Surrogate-model predictions

| compound | symmetry | case | theory | result |
|---|---|---|---|---|
| SiC | P63mc | Y_i, q = +3, 4H | surrogate HSE06 | rate-limiting migration barrier 2.74 eV |
| C | - | substitutional Be on the C sublattice diffusing with a C vacancy in charge state -2, diamond-cubic | ML-r2SCAN | diffusion barrier 4.79 eV |
| α-Al2O3 | - | Te(O) diffusing via V(O), q = 0 | ML-predicted r2SCAN | kinetic barrier to long-range diffusion 4.7 eV |
| GaAs | - | Ta(i) in the +5 charge state, zinc-blende | estimated HSE06 | migration barrier 2.41 eV |
| TiC | - | Ge substituting Ti and migrating via a Ti vacancy, rock-salt | surrogate r2SCAN | migration barrier 4.87 eV |
| CaF2 | Fm-3m | interstitial Cr diffusion, fluorite-type, charge +2 | ML-estimated HSE06 | activation energy for migration 1.54 eV |
| Si | - | +1 state of B_Si bound to a nearest-neighbour Si vacancy, diamond-cubic | surrogate HSE06 | long-range migration barrier 2.2 eV |
| monoclinic hafnium(IV) oxide | - | interstitial vanadium diffusion, q=+3 | surrogate HSE | migration barrier 2.64 eV |
| InGaAs2 | P-4m2 | migration of interstitial palladium, ordered zinc-blende, charge +2 | ML-r2SCAN | activation energy for migration 0.54 eV |
| Y3Al5O12 | - | S_int(-2), garnet | ML-predicted r2SCAN | migration barrier 1.15 eV |
| GeO2 | - | Fe on Ge moving with a neighbouring V_Ge in charge state -4, rutile | ML-r2SCAN | hopping barrier for long-range diffusion 2.64 eV |
| zircon, ZrSiO4 | - | vacancy-assisted S on O sites (with V_O) in the +2 charge state | surrogate r2SCAN | kinetic barrier to long-range diffusion 2.45 eV |